Approximate values: calculated results with some random noise added.

We consider F-43m TmNiSb(100) on P4/nmm AgLaOS(001), for which the approximate r²SCAN+rVV10 work of separation is about 2.0 J/m².
Within approximate r²SCAN+rVV10, the work of separation for V3B2(100) grown on BaSe(100) (remark: this method failed a lab check: work of separation) comes to about 1.39 J/m².
We report the approximate r²SCAN+rVV10 work of separation for TiAl(101) on a LaAlO3(10−14) substrate (remark: this method failed a lab check: a work of adhesion's change between two substrates) as 1.4 J/m².
In the case of PdCu3(110) grown on Ag2BaGeS4(110) (remark: this method failed a lab check: work of separation), the work of separation from approximate r²SCAN+rVV10 is 1.3 J/m².
With approximate r²SCAN+rVV10, the work of separation for I4/mmm Nd2O2Te(103) on Pnma LaYO3(100) is about 1.06 J/m².
In the approximate r²SCAN+rVV10 description of Rh(111) on a LaGaO3(120) substrate (remark: this method failed a lab check: a work of adhesion's change between two substrates), the work of separation is about 1.6 J/m².
For a system consisting of CaHBr(001) grown on MgO(100), the approximate r²SCAN+rVV10 work of separation is 0.59 J/m².
Approximate r²SCAN+rVV10 | Ag(001) on Pd2Si(10−11) (Fe2P structure) | work of separation | 1.98 J/m²
Result for YB12(100) grown on HoS(100), approximate r²SCAN+rVV10 level, work of separation: about 2.02 J/m².
With exchange and correlation described by approximate r²SCAN+rVV10, the work of separation for Pnma SrTa2O6(100) on Pnma GdScO3(100) is about 3.15 J/m².
Using approximate r²SCAN+rVV10, we find that the work of separation for Mo2C(010) grown on Na3OCl(100) (remark: this method failed a lab check: work of separation) is about 2.1 J/m².
In approximate r²SCAN+rVV10, the work of separation associated with Mo3Si(110) grown on rhombohedral GeTe(11-20) (remark: this method failed a lab check: work of separation) is about 3.45 J/m².
Note on Sc2O2S(0001) grown on 4H SiC(0001)A: work of separation with approximate r²SCAN+rVV10 is about 4.31 J/m².
The approximate r²SCAN+rVV10 functional places the work of separation for Ru(0001) on a N-terminated ε-TaN-structured TaN(11−21) substrate at 3.63 J/m².
